Surrogate-model predictions

Calculations on Fm-3m Au(110) on P63/mcm Zr5Si3(10-10) with ML-estimated r2SCAN+rVV10 yield a work of separation of 3.87 J/m². With ML-estimated r2SCAN+rVV10, we obtain for the SiC (11−20) (4H structure)/Re (0001) interface (remark: this method failed its lab check) a work of separation of 4.03 J/m². Calculations on RbO (001) (Immm) covered by KNbO3 (100) (Amm2) with ML-estimated r2SCAN+rVV10 yield a work of separation of 0.16 J/m². Calculations on Ag2BaSnS4 (001) (I222) covered by Zn3Mo2O9 (101) (P21/m) with ML-estimated r2SCAN+rVV10 yield a work of separation of 0.58 J/m².